Machine-learning estimates (not calculations).

ML-GGA-PBEsol run on CoBe12 [I4/mmm] finished: incompressibility = 131 GPa
ML-r2SCAN meta-GGA run on TaCr2Si2Pt8 [C2/m] finished: incompressibility = 218 GPa
ML-r²SCAN+rVV10 run on C11H11CuNO7 [P-1] finished: incompressibility = 22.7 GPa
ML-r2SCAN meta-GGA run on Pt2Ru4CuGe [P4/mmm] finished: incompressibility = 262 GPa
ML-r2SCAN meta-GGA run on AgSnV2S4 [P-3m1] finished: incompressibility = 77 GPa
ML-r²SCAN+U+rVV10 run on Mn2Mo3O8 [P63mc] finished: incompressibility = 167 GPa
ML-r²SCAN+U run on Sr3Mn8P3O19 [Pmmm] finished: incompressibility = 114 GPa
ML-r²SCAN+rVV10 run on Y4BSb3 [Cmmm] finished: incompressibility = 68 GPa
ML-r2SCAN meta-GGA run on Ca3MgIr3 [Cmcm] finished: incompressibility = 82 GPa
ML-r²SCAN+rVV10 run on Cs2Ga2O(BO3)2 [P21/c] finished: incompressibility = 41.6 GPa
ML-r²SCAN+rVV10 run on In2Si9Sn6Sb3Se30 [Amm2] finished: incompressibility = 24.7 GPa
ML-r2SCAN meta-GGA run on MoCuPt [Imm2] finished: incompressibility = 249 GPa
ML-r2SCAN meta-GGA run on Sc12Ge2Ir5Rh5 [Immm] finished: incompressibility = 148 GPa
ML-r2SCAN meta-GGA run on MnNiIr2 [P42/mmc] finished: incompressibility = 248 GPa
ML-r²SCAN+U+rVV10 run on Cu6Mo2Sb2O17 [R32] finished: incompressibility = 66 GPa
ML-r²SCAN+rVV10 run on HgCd2TeSe2 [Cmc21] finished: incompressibility = 49.3 GPa
ML-r2SCAN meta-GGA run on La2AlY2 [P4/mbm] finished: incompressibility = 39.7 GPa
ML-r2SCAN meta-GGA run on Sc2Tc2C3 [C2/m] finished: incompressibility = 185 GPa
ML-r2SCAN meta-GGA run on LaCu6Ga4 [P-6m2] finished: incompressibility = 113 GPa
ML-r²SCAN+U run on NaLiCa2Mg2V4(PO4)6 [P1] finished: incompressibility = 103 GPa
ML-r2SCAN meta-GGA run on InPt6P [P4/mmm] finished: incompressibility = 227 GPa
ML-r2SCAN meta-GGA run on MgSnGe4Pt4 [C2/m] finished: incompressibility = 124 GPa
ML-r2SCAN meta-GGA run on Zr7C9 [C2/m] finished: incompressibility = 212 GPa
ML-r2SCAN meta-GGA run on La2MgNi4C3 [P-4m2] finished: incompressibility = 131 GPa
ML-r²SCAN+rVV10 run on SiTe3 [P41] finished: incompressibility = 16.1 GPa
ML-r2SCAN meta-GGA run on ZrNi3B2 [P21/m] finished: incompressibility = 234 GPa
ML-r2SCAN meta-GGA run on Be2Nb2VCo2Ir [Cmmm] finished: incompressibility = 209 GPa
ML-r2SCAN meta-GGA run on NaGd2CuS4 [Cmcm] finished: incompressibility = 59 GPa
ML-r2SCAN meta-GGA run on W3TiC4 [P63/mmc] finished: incompressibility = 361 GPa
ML-r2SCAN meta-GGA run on CrSiPt8Rh11 [R-3] finished: incompressibility = 265 GPa
ML-r²SCAN+rVV10 run on Hg3GeSe2F6 [P-3m1] finished: incompressibility = 39.8 GPa
ML-r2SCAN meta-GGA run on Rb2LiAlBi2 [Ibam] finished: incompressibility = 17.6 GPa